Estimates, from a fitted model

Table. ML-estimated band gap [electron volts].
CrSbTe3 is 0.08
Ag2Se4SiZn is 2.36
triclinic Sm3B0.24Eu0.76S3O3 (P-1, #2) is 1.76
Ga2BaSiO6 is 5.17
K1.98Rb0.02CdSbS4H is 2.66
Na2Be3Ge2S8 is 3.42
Mg0.01Cd0.99O is 2.49
ZnCaSiS4 is 3.96
Lu0.34Er0.66VO4 is 3.65
monoclinic Cs3GaAs1.5P0.5 (C2/c, #15) is 1.17
Pt3K6CsBrCl12 is 2.10
TbSb8Cl5O11 is 3.21
monoclinic C2I4Pd2S3 (P2_1/c, #14) is 1.80
AuDy3O6 is 2.64
zinc hydride is 4.64
Cd0.29Mn0.71Te is 2.13